| Crystal | Space group | Case | Functional | Result |
|---|---|---|---|---|
| AuC₂SbY₄(0001) surface | P6̄m2 | - | an ML model of the study of adsorption in HSE06+D4 (starting from r²SCAN's structures) | adsorption energy of hydrogen from HSE06 with the D4 dispersion correction -1.29 eV |
| BiZn₂As₃ (bismuth zinc arsenide) | C2/c | (001) face | ML-RPBE | DFT (RPBE) adsorption energy for N* 1.43 eV |
| Ir₄B₃ (iridium boride) | Fmm2 | (111) face | ML-RPBE | CO adsorption energy using the revised PBE functional of Hammer, Hansen and Nørskov -1.79 eV |
| Pd-Cu-Zn compound PdCuZn₂ | P4/mmm | (221) face | an ML model of the study of adsorption in HSE06+D4 (starting from r²SCAN's structures) | adsorption energy of oxygen from HSE06 with the D4 dispersion correction 0.49 eV |